{"compound": "a-Al₂₆.₆Zr₁₃.₇O₄₄.₈N₁₄.₉", "method": "ML-r2SCAN+rVV10", "remark": "a learned potential made the glass", "ΔE_form [eV/atom]": -2.84}